Estimated by a model fitted to DFT

{"compound": "2H-MoS2", "system": "Ca_Mo-Ga_S pair", "method": "ML-predicted HSE06", "binding energy (positive if they attract) (Ca_Mo(0) + Ga_S(+1) + h⁺ → Ca_Mo–Ga_S(+2)) [eV]": 1.58}
{"compound": "monoclinic HfO2", "system": "Cu_i-O_i complex", "method": "estimated HSE06", "remark": "shallow levels aren't counted", "position of the +3/+2 level above the VBM [eV]": 0.64}
{"compound": "hexagonal La2O3", "system": "mobile interstitial Ta in the +1 charge state", "method": "surrogate r2SCAN", "migration barrier [eV]": 1.4}
{"compound": "ZrN", "space_group": "Fm-3m", "system": "Sn(Zr) diffusing via V(Zr), rock-salt", "method": "surrogate r2SCAN", "migration energy [eV]": 3.58}
{"compound": "β-Ga2O3", "space_group": "C2/m", "system": "nearest-neighbor pair of interstitial N and W in place of one Ga atom", "method": "ML-predicted HSE06", "binding energy (positive if they attract) (W_Ga(+2) + N_i(+1) → W_Ga–N_i(+3)) [eV]": -0.38}
{"compound": "diamond-cubic Ge", "system": "nearest-neighbour pair of a single Sb atom replacing Ge and interstitial C", "method": "ML-HSE06", "binding energy (attraction positive) for Sb_Ge(+1) + C_i(-1) + e⁻ → Sb_Ge–C_i(-1) [eV]": 0.55}
{"compound": "silicon", "system": "N substituting for Si and Pd substituting for Si side by side", "method": "ML-predicted HSE06", "remark": "shallow levels aren't counted", "transition level above valence band (0/-1) [eV]": 0.62}
{"compound": "InGaZnO4", "space_group": "P2/m", "system": "antimony replacing an indium atom next to an oxygen atom at an interstitial site, an ordered alloy", "method": "estimated HSE06", "remark": "shallow levels aren't counted", "ε(+2/0) above the valence band maximum [eV]": 1.85}
{"compound": "InP", "system": "interstitial N carrying total charge -1, zinc-blende", "method": "ML-HSE06", "migration energy [eV]": 1.71}
{"compound": "wurtzite ZnO", "system": "Ru in interstitial configuration with charge +2", "method": "surrogate r2SCAN", "long-range migration barrier [eV]": 1.32}
{"compound": "Cu2O", "space_group": "Pn-3m", "system": "single Cu vacancy directly beside Sr substituting for Cu", "method": "ML-HSE06", "binding energy of the pair in charge state 0 [eV]": 1.45}
{"compound": "HfZrO4", "space_group": "Pc", "system": "boron on the hafnium site next to scandium substituting for hafnium, an ordered alloy", "method": "surrogate HSE06", "association energy for B_Hf(+1) + Sc_Hf(0) → B_Hf–Sc_Hf(+1) [eV]": 1.1}
{"compound": "tetragonal rutile SnO2", "system": "nearest-neighbor pair of a Sn vacancy and a Fe_Sn substitution", "method": "ML-predicted HSE06", "remark": "shallow levels aren't counted", "transition level above valence band (-1/-3) [eV]": 2.28}
{"compound": "AlN", "system": "interstitially diffusing Mn in the +3 charge state, wurtzite", "method": "ML-estimated HSE06", "rate-limiting migration barrier [eV]": 2.26}
{"compound": "α-Al2O3", "system": "nearest-neighbor pair of substitutional Si on the O sublattice and Be in place of one Al atom", "method": "ML-HSE06", "remark": "shallow levels aren't counted", "ε(+3/+1) measured down from the conduction band edge [eV]": 4.96}
{"compound": "SnO", "space_group": "P4/nmm", "system": "Nb interstitial in the +2 charge state, tetragonal", "method": "estimated r2SCAN", "migration barrier [eV]": 1.17}